Values estimated by a neural network (not calculations).

| Crystal | Functional | Remark | Result |
|---|---|---|---|
| junction between Hg0.5625Zn0.4375S0.3125Te0.6875 and CdS0.25Se0.625Te0.125 (substrate: GaSb(001)) | ML-HSE06 with spin–orbit coupling | this method failed a lab check | valence-band offset (Hg0.5625Zn0.4375S0.3125Te0.6875 minus CdS0.25Se0.625Te0.125) 0.6 eV |
| MgS/Si on Ge(001) | ML-HSE06 with spin–orbit coupling | this method failed a lab check | valence-band offset (MgS minus Si) -2.2 eV |
| junction between MgS0.625Se0.375 and ZnSe0.75Te0.25 (substrate: Zn0.6875Cd0.3125Se(110)) | ML-HSE06 with spin–orbit coupling | this method failed a lab check | valence-band offset (MgS0.625Se0.375 minus ZnSe0.75Te0.25) -1.5 eV |
| junction between GaAs0.8125Sb0.1875 and Si0.75Ge0.25 (substrate: GaAs(110)) | ML-HSE06 with spin–orbit coupling | this method failed a lab check | valence-band offset (GaAs0.8125Sb0.1875 minus Si0.75Ge0.25) 0.2 eV |